Properties predicted by machine learning for real and hypothetical materials.

ML-evGW0 run on silver gold sulfide (Ag3AuS2) (I4132) finished: estimated bandgap = 1.2 eV
ML-hybrid DFT (HSE06) run on barium aluminum niobate (Ba2AlNbO6) (P-3m1) finished: estimated bandgap = 4.2 eV
ML-hybrid DFT (HSE06) run on S2ON2 (I4/mmm) finished: estimated bandgap = 2.3 eV
an ML model of an optimally tuned hybrid with spin-orbit coupling run on cesium mercury selenide (Cs4HgSe3) (Cc) finished: estimated bandgap = 3.4 eV
ML-hybrid DFT (HSE06) run on lanthanum copper titanium oxide (La2CuTiO6) (P-1) finished: estimated bandgap = 3.3 eV
ML-hybrid DFT (HSE06) run on thallium metavanadate (TlVO3) (R-3) finished: estimated bandgap = 2.1 eV
ML-hybrid DFT (HSE06) run on nickel copper vanadium oxide (NiCuV2O7) (P21/c) finished: estimated bandgap = 3.4 eV
ML-hybrid DFT (HSE06) run on VCr2Sb3As2Se16 (C2/m) finished: estimated bandgap = 0.1 eV
ML-hybrid DFT (HSE06) run on H2BPO5 (P1) finished: estimated bandgap = 8.6 eV
ML-DD-r²SCANH with spin-orbit coupling run on Hf2MgTi7Si3O25 (P2) finished: estimated bandgap = 5.3 eV
ML-hybrid DFT (HSE06) run on lithium calcium bromide (LiCaBr5) (Pnma) finished: estimated bandgap = 2.6 eV
ML-DD-RSH-CAM with spin-orbit coupling run on Ga3AsSe3 (P63mc) finished: estimated bandgap = 1.7 eV
ML-hybrid DFT (HSE06) run on CsGaGe28P4 (F-43m) finished: estimated bandgap = 0.6 eV
ML-hybrid DFT (HSE06) run on NiSe6I2 (P-1) finished: estimated bandgap = 1.4 eV
ML-hybrid DFT (HSE06) run on barium strontium tantalum oxide (BaSr2Ta2O8) (R-3m) finished: estimated bandgap = 6.0 eV
ML-hybrid DFT (HSE06) run on La4Ni15Sb3Te2 (Imm2) finished: estimated bandgap = 0.0 eV
ML-hybrid DFT (HSE06) run on silver aluminum selenide (AgAl5Se8) (P212121) finished: estimated bandgap = 2.5 eV
ML-hybrid DFT (HSE06) run on barium zirconium copper fluoride (Ba3ZrCu4F18) (Pm) finished: estimated bandgap = 4.9 eV
ML-hybrid DFT (HSE06) run on Pb7SnTe8 (Fm-3m) finished: estimated bandgap = 0.8 eV
ML-DD-r²SCANH with spin-orbit coupling run on Ta5N7O30 (P2) finished: estimated bandgap = 6.6 eV
an ML model of an optimally tuned hybrid with spin-orbit coupling run on TiTa2ON4 (P-42m) finished: estimated bandgap = 1.9 eV
ML-hybrid DFT (HSE06) run on CrAsS3 (C2/m) finished: estimated bandgap = 0.9 eV
ML-G0W0 with spin-orbit coupling run on cadmium zinc beryllium sulfide (Cd4ZnBe3S8) (P-4) finished: estimated bandgap = 3.7 eV
ML-hybrid DFT (HSE06) run on lead silver tungsten oxide (Pb2AgWO6) (C2/m) finished: estimated bandgap = 1.9 eV